Estimated by a model fitted to DFT

monoclinic LaTaO4 (001) on top of cubic BaF2 (111)
functional: estimated r²SCAN+rVV10
work of separation: 0.9 J/m²

I4/mcm Mo5Si3(100) on P42/nmc Nb4O5(100)
functional: estimated r²SCAN+rVV10
work of separation: 4 J/m²

orthorhombic V2C (111) on top of tetragonal BAsO4 (100)
functional: estimated r²SCAN+rVV10
remark: this method failed a lab check: work of separation
work of separation: 2.5 J/m²

monoclinic Zn2V2O7 (110) on top of hexagonal LaSeF (10-12)
functional: estimated r²SCAN+rVV10
work of separation: 1.1 J/m²

Pa-3 PdSb2(111) on R-3c Al2O3(01-12)
functional: estimated r²SCAN+rVV10
remark: this method failed a lab check: work of separation
work of separation: 0.9 J/m²

hexagonal Lu (0001) on top of cubic Ti2C (110)
functional: estimated r²SCAN+rVV10
work of separation: 3.7 J/m²

Ca (111) bonded to β-NaFeO2-type LiGaO2 (010)
functional: estimated r²SCAN+rVV10
remark: this method failed a lab check: a work of adhesion's change between two substrates
work of separation: 2.5 J/m²

hexagonal Sm (0001) on top of cubic Nb3Pt (111)
functional: estimated r²SCAN+rVV10
work of separation: 3.5 J/m²

tetragonal Mo5Si3 (100) on top of cubic YSb (100)
functional: estimated r²SCAN+rVV10
work of separation: 2.4 J/m²

Pm-3m YPd3(111) on P-3m1 Sb2Te(0001)
functional: estimated r²SCAN+rVV10
work of separation: 1.6 J/m²

hexagonal Pd2Ge (11-21) on top of tetragonal Mo3B2 (100)
functional: estimated r²SCAN+rVV10
work of separation: 3.7 J/m²

cubic MgAu (111) on top of cubic Co2MnAl (110)
functional: estimated r²SCAN+rVV10
work of separation: 2.5 J/m²

cubic InTe (100) on top of tetragonal Nb3B2 (110)
functional: estimated r²SCAN+rVV10
work of separation: 2.5 J/m²

cubic LaRu2 (100) on top of trigonal ZrSe2 (0001)
functional: estimated r²SCAN+rVV10
remark: this method failed a lab check: work of separation
work of separation: 1.6 J/m²

tetragonal NbAs (101) on top of orthorhombic PdSi (111)
functional: estimated r²SCAN+rVV10
work of separation: 2.9 J/m²

Cr (110) bonded to caesium chloride-type RuSi (110)
functional: estimated r²SCAN+rVV10
remark: this method has passed no lab check, and failed one on pairs that react
work of separation: 4.5 J/m²

cubic Y2C3 (100) on top of cubic TaIr3 (100)
functional: estimated r²SCAN+rVV10
work of separation: 3.4 J/m²

rhombohedral PdCoO2 (0001) on top of cubic AlSb (111)B
functional: estimated r²SCAN+rVV10
remark: this method failed a lab check: work of separation
work of separation: 3.9 J/m²

tetragonal CoPt (001) on top of triclinic CaGe2O5 (010)
functional: estimated r²SCAN+rVV10
remark: this method failed a lab check: work of separation
work of separation: 1.5 J/m²

hexagonal TaS2 (0001) on top of trigonal CaI2 (0001)
functional: estimated r²SCAN+rVV10
remark: this method failed a lab check: work of separation
work of separation: 0.2 J/m²

orthorhombic HfGe2 (001) on top of trigonal Ti2O (10-10)
functional: estimated r²SCAN+rVV10
work of separation: 3.8 J/m²

tetragonal SrGa4 (101) on top of trigonal SnS2 (0001)
functional: estimated r²SCAN+rVV10
remark: this method failed a lab check: work of separation
work of separation: 1 J/m²

tetragonal RuO2 (100) on top of cubic Rb2Te (110)
functional: estimated r²SCAN+rVV10
remark: this method failed a lab check: work of separation
work of separation: 0.8 J/m²

tetragonal CuAl2 (110) on top of monoclinic HfO2 (10-1)
functional: estimated r²SCAN+rVV10
remark: this method failed a lab check: work of separation
work of separation: 1.3 J/m²